Machine-learning estimates, not calculations

P6_3/mmc Mg(0001) covered by P6_3/mcm Zr5Ge3(0001) | surrogate r²SCAN+rVV10 | work of separation: 1.9 J/m²
Fm-3m HfO2(111) covered by Im-3m Na(100) | surrogate r²SCAN+rVV10 (remark: this method failed a lab check: work of separation) | work of separation: 0.6 J/m²
Pa-3 PtAs2(100) covered by Im-3m Ir3Ge7(100) | surrogate r²SCAN+rVV10 (remark: this method failed a lab check: work of separation) | work of separation: 2.2 J/m²
R-3m B13C2(0001) on I4/mmm TiAl3(112) | surrogate r²SCAN+rVV10 | work of separation: 3.9 J/m²
Pnnm RuSb2(101) covered by C2/m NbAs2(20-1) | surrogate r²SCAN+rVV10 (remark: this method failed a lab check: work of separation) | work of separation: 1.8 J/m²
Pm-3m VRh3(100) on Fm-3m NiSi2(111) | surrogate r²SCAN+rVV10 | work of separation: 4.2 J/m²
Fm-3m VN(100) covered by Pnnm PtGe2(010) | surrogate r²SCAN+rVV10 | work of separation: 1.6 J/m²
Pm-3m Na3OCl(100) covered by P4_132 Nb3Al2C(100) | surrogate r²SCAN+rVV10 (remark: this method failed a lab check: work of separation) | work of separation: 1.9 J/m²
Pm-3m CoGa(110) covered by P2_13 PdGa(111) | surrogate r²SCAN+rVV10 | work of separation: 2.7 J/m²
Pm-3m TbMg(110) on Pnma YFeO3(110) | surrogate r²SCAN+rVV10 (remark: this method failed a lab check: work of separation) | work of separation: 2.8 J/m²
R-3m NaTmS2(10-14) covered by Pm-3m NiAl(110) | surrogate r²SCAN+rVV10 (remark: this method failed a lab check: work of separation) | work of separation: 1 J/m²
F-43m NiMnSb(111) covered by P-6m2 ZrTe(10-11) | surrogate r²SCAN+rVV10 | work of separation: 2.6 J/m²
Pm-3m Na3OCl(110) on Pnma YScO3(100) | surrogate r²SCAN+rVV10 | work of separation: 0.8 J/m²
Pm-3m FeNi3(100) on P6422 TaSi2(0001) | surrogate r²SCAN+rVV10 | work of separation: 5.4 J/m²
R-3 CaSnF6(01-12) covered by Pnma SrSnO3(001) | surrogate r²SCAN+rVV10 | work of separation: 1.2 J/m²
R-3m RbHoO2(10-14) covered by P-3m1 Co2AlSi2(0001) | surrogate r²SCAN+rVV10 (remark: this method failed a lab check: work of separation) | work of separation: 1.1 J/m²
Na(110) on a rock salt-structured NaF(110) substrate | surrogate r²SCAN+rVV10 (remark: this method failed a lab check: a work of adhesion's change between two substrates) | work of separation: 0.4 J/m²
I-42d CuInS2(103) covered by P2_1/c MoO2(100) | surrogate r²SCAN+rVV10 (remark: this method failed a lab check: work of separation) | work of separation: 1.2 J/m²
Fm-3m Pt(100) on I41/a SrMoO4(001) | surrogate r²SCAN+rVV10 (remark: this method failed a lab check: work of separation) | work of separation: 0.9 J/m²
Ta(110) on a FeB-structured ZrSi(210) substrate | surrogate r²SCAN+rVV10 (remark: this method has passed no lab check, and failed one on pairs that react) | work of separation: 3.7 J/m²
Pm-3m TbHg(111) covered by Fm-3m Al(111) | surrogate r²SCAN+rVV10 | work of separation: 2.1 J/m²
P4/mmm TiAl(001) on I-42d AgAlS2(101) | surrogate r²SCAN+rVV10 (remark: this method failed a lab check: work of separation) | work of separation: 3 J/m²
P4/mmm MnPt(110) covered by Fm-3m Ag(111) | surrogate r²SCAN+rVV10 | work of separation: 2.6 J/m²
Pm-3m TbHg(100) on Cmcm Ca3VN3(100) | surrogate r²SCAN+rVV10 (remark: this method failed a lab check: work of separation) | work of separation: 1.9 J/m²
Pm-3n V3Sb(110) covered by R-3m PtCoO2(0001) | surrogate r²SCAN+rVV10 | work of separation: 7.1 J/m²
Pm-3m NbO(110) covered by Fm-3m Au(100) | surrogate r²SCAN+rVV10 | work of separation: 2.3 J/m²
Pm-3m ScPd3(100) on I4/mmm MoSi2(001) | surrogate r²SCAN+rVV10 | work of separation: 4 J/m²
R-3m LiCoO2(10-14) covered by P6_3/mmc Ru(10-10) | surrogate r²SCAN+rVV10 (remark: this method failed a lab check: work of separation) | work of separation: 2.7 J/m²
P2_1/m HfSe3(001) covered by P6/mmm MgB2(10-11) | surrogate r²SCAN+rVV10 (remark: this method failed a lab check: work of separation) | work of separation: 1.1 J/m²
Fm-3m GeTe(110) covered by P2_1/c As2Se3(010) | surrogate r²SCAN+rVV10 | work of separation: 0.4 J/m²
C2/m Ti8Se3(20-1) covered by Pmmn Cu3Ge(100) | surrogate r²SCAN+rVV10 | work of separation: 3.7 J/m²
AgMg(110) on a TaN(001) (rock salt type) substrate | surrogate r²SCAN+rVV10 (remark: this method has passed no lab check, and failed one on pairs that react) | work of separation: 1.6 J/m²